ML-r²SCAN predicts that Co60Fe17B13Al10 metallic glass (remark: a learned potential made the glass; the modulus is about 15% above a fully relaxed glass's) has a Young's modulus (Y) of 164 GPa.
ML-HSE06 predicts that amorphous As38Ga7S44Te11 (remark: a learned potential made the glass) has a predicted gap without tail states of 2.02 eV.
ML-r²SCAN gives Ba4OF6 (P-42m) (temperature: 300 K) an isotopically pure lattice thermal conductivity of 3.5 W/m·K.
ML-HSE06 gives Ga2SbSeCl7 (P21/m) a predicted VBM–CBM gap of 3.83 eV.
ML-r²SCAN gives the potassium lithium gold fluoride KLi3Au4F16 (P1) (temperature: 300 K) an isotopically pure lattice thermal conductivity of 0.81 W/m·K.
ML-r²SCAN gives the (31-2) surface of Sc2MgS4 (C2/m) a surface energy γ of 0.54 J m⁻².
an ML model of the study of adsorption in HSE06 (starting from r2SCAN's structures) predicts that the (101) surface of LiCuRhO4 (Imma) has an adsorption energy E_ads of O at the HSE06 level of 2.61 eV.
ML-r²SCAN gives La2RuCuGa (P4/mmm) a modulus of rigidity (G) of 23.9 GPa.
ML-r2SCAN+rVV10 gives C14H16O2Pd (C2221) an E_form of -0.11 eV atom⁻¹.
ML-r2SCAN, averaged at 300 K, over all directions predicts that Li3Zn2Be2Al3O10 (P21) has a ⟨mh*⟩ of 4.8 m0.
ML-r2SCAN+rVV10 with HSE06 band edges gives the arsenic(0001)–1L-InSe interface (remark: this method failed a lab check) an n-type SBH of 0.51 eV.
ML-r²SCAN predicts that the neutral V_Se defect in copper tin gallium selenide CuSn2GaSe4 (I-42m) (in the selenium-rich limit) has an energy of formation of 2.11 eV.